A machine-learned model estimated all of the following values to approximate the stated functional; they are not calculations or measurements. Some random noise has been added.

Here the E_b (positive means attraction) for neutral pair from neutral constituents for the (Zn_Ge + Ru_Ge) complex in zinc-blende Si0.5Ge0.5 (ordered alloy phase) is given by ML-HSE06 as 0.1 eV.
ML-HSE06 predicts the vacancy-dopant cluster binding energy (amount by which the neutral cluster lies below all its isolated neutral parts) for a dopant-vacancy complex of composition SP2V in diamond-cubic germanium (Fd-3m, #227) to be about 5.3 eV.
For reference, the ML-HSE06 pair binding energy for neutral pair from neutral constituents (> 0 is attractive) for the complex formed by substitutional Te and substitutional H in α-Ge is 2.7 eV.
Modelling interstitial Ta next to interstitial vanadium in diamond cubic Si (Fd-3m) with ML-HSE06, one finds that the association energy for neutral pair from neutral constituents (positive = bound) is 0.8 eV.
The total vacancy-dopant binding energy obtained with ML-HSE06 for a vacant site bordered by two B and one Sn in substitutional positions in diamond-cubic Ge (Fd-3m) (remark: all defects neutral) is 0.93 eV.
Based on ML-HSE06, the total vacancy-dopant binding energy for a vacant site bordered by four Zn in substitutional positions in diamond cubic silicon (remark: all defects neutral) is estimated at about 6.87 eV.
Going by ML-HSE06, the neutral-interstitial binding energy for the tantalum interstitial bound to the vacancy-centred BiV cluster in germanium should be about 3.0 eV.
For the binding energy (neutral pair from neutral constituents, energy cost of separating the pair) of a complex of a substitutional In impurity and a N interstitial in diamond cubic Si, ML-HSE06 yields 0.7 eV.
The ML-HSE06 number for the total binding energy (energy released on assembling the neutral cluster from isolated neutral defects) of a cluster of three Se and one Bi substituted next to a vacancy in Si is 10.27 eV.
Density functional theory with ML-HSE06 puts the pair binding energy (neutral defects, positive if bound) for In on Si's site next to Sr on Si's site in diamond cubic Si (Fd-3m) at 0.9 eV.
Based on ML-HSE06, the incremental binding energy (separate cluster and interstitial minus the combined complex, all neutral) for molybdenum at an interstitial site bound to a vacant site bordered by four Se in substitutional positions in silicon is estimated at 0.30 eV.
Checked the ML-HSE06 binding energy (positive if they attract) (between neutral defects) for interstitial H next to interstitial Zn in diamond-cubic Ge (Fd-3m) and got 1.39 eV.
For reference, the ML-HSE06 E_b (neutral defects, isolated defects minus complex) for Ba on Ge's site next to Cu on Ge's site in diamond-cubic Ge (Fd-3m) is 1.8 eV.
